Predictions of a model fitted to DFT.

We ran ML-r²SCAN on MgB<sub>4</sub>O<sub>7</sub> (magnesium tetraborate) in Pnma and found that its high-frequency dielectric constant ε<sub>∞</sub> is 2.88. When Cs2WS4 in Pnma is calculated with ML-HSE06, the high-frequency dielectric constant ε<sub>∞</sub> is 3.79. When the (0001) face of Hf<sub>5</sub>Ge<sub>2</sub>C<sub>3</sub> in R-3m is calculated with ML-r²SCAN, the WF is 4.91 eV. We ran ML-HSE06 on Li<sub>3</sub>Sn<sub>3</sub>As<sub>3</sub>W<sub>2</sub>O<sub>21</sub> in C2/c and found that its estimated band gap is 4.00 eV. We ran ML-HSE06 + spin-orbit coupling on the Ga<sub>0.125</sub>In<sub>0.875</sub>As/Al<sub>0.625</sub>In<sub>0.375</sub>As interface grown on AlAs<sub>0.25</sub>Sb<sub>0.75</sub>(001) (remark: this method failed a lab check) and found that its conduction band offset of In<sub>0.375</sub>Al<sub>0.625</sub>As with respect to In<sub>0.875</sub>Ga<sub>0.125</sub>As is 0.80 eV. When a neutral Mg vacancy in HgMgTe2 in P-4m2 (Mg-rich) is calculated with ML-r2SCAN+rVV10, the E<sub>f</sub> is 3.70 eV. When Fd-3m LuIr2(100) on I41/amd TaBO4(110) is calculated with ML-r2SCAN+rVV10 (remark: this method failed a lab check), the work of separation is 1.96 J/m². We ran ML-r²SCAN on InOs<sub>4</sub>Zr<sub>5</sub> in P4/m and found that its estimated band gap is 0.00 eV.